Machine-learning estimates, not calculations

{"compound": "4H-SiC", "system": "interstitial Mn immediately neighbouring the Ti-on-C substitution", "method": "estimated HSE06", "remark": "shallow levels aren't counted", "+1/0 charge-state transition energy above the VBM [eV]": 2.17}
{"compound": "θ-Al2O3", "system": "Be_i-Be_i complex", "method": "surrogate HSE06", "binding energy (positive if they attract) (Be_i(+2) + Be_i(+2) → Be_i–Be_i(+4)) [eV]": -1.54}
{"compound": "m-HfO2", "system": "In_Hf substitutional defect and La at a site normally held by Hf on neighbouring sites", "method": "ML-estimated HSE06", "remark": "shallow levels aren't counted", "energy of the +1/0 transition above the valence band top [eV]": 0.35}
{"compound": "wurtzite ZnO", "system": "beryllium on the zinc site next to hafnium replacing a zinc atom", "method": "ML-HSE06", "defect-pair binding energy for Be_Zn(0) + Hf_Zn(+2) → Be_Zn–Hf_Zn(+2) [eV]": 0.16}